A fitted model's guesses for known or invented materials (not simulated directly):

cubic CoPd (Pm-3m) by ML-DFT-r2SCAN -> real part of the dielectric function at 633 nm -12
triclinic AgRhW<sub>2</sub>O<sub>8</sub> (P-1) by ML-r2SCAN + spin-orbit coupling -> magnitude of the valence-band spin splitting 0.0 meV